Machine-learning estimates, not calculations

ML-hybrid DFT (HSE06) run on 4H-silicon carbide (space group P6_3mc), Pd-for-C substitution complexed with an Al-for-Si substitution (remark: shallow levels aren't counted) finished: trap level E_t − E_v (0/-) = 1.97 eV
ML-estimated hybrid DFT (HSE06) run on rutile titanium dioxide, interstitial Cl complexed with a Ca-for-Ti substitution finished: binding energy (energy released on pairing) for neutral defects = 1.97 eV
ML-predicted DFT (r2SCAN) run on rutile tin dioxide (space group P4_2/mnm), Re_{i} migration, q=+3 finished: migration barrier = 1.64 eV
surrogate DFT (r2SCAN) run on C (space group Fd-3m), Lu migration by the interstitial mechanism, diamond-cubic, charge +1 finished: migration barrier = 3.12 eV
ML-predicted hybrid DFT (HSE06) run on alpha-quartz silica (space group P3_221), interstitial H complexed with an O monovacancy finished: binding energy (energy released on pairing) for (V_{O}–H_{i})[3+] formed from V_{O}[2+] + H_{i}[+] = -1.32 eV
ML-estimated hybrid DFT (HSE06) run on CaF2 (space group Fm-3m), In on Ca's site next to Si on Ca's site finished: binding energy (energy released on pairing) for (In_{Ca}–Si_{Ca})[-] formed from In_{Ca}[-] + Si_{Ca}[0] = 1.08 eV
ML-hybrid DFT (HSE06) run on hexagonal lanthanum oxide (space group P-3m1), Ti-for-La substitution complexed with a Si-for-La substitution (remark: shallow levels aren't counted) finished: trap level E_t − E_v (+/0) = 4.27 eV
ML-predicted hybrid DFT (HSE06) run on o-hafnium oxide (space group Pca2_1), Y-for-Hf substitution complexed with a Ca-for-Hf substitution finished: binding energy (energy released on pairing) for (Ca_{Hf}–Y_{Hf})[-] formed from Ca_{Hf}[0] + Y_{Hf}[-] = 0.3 eV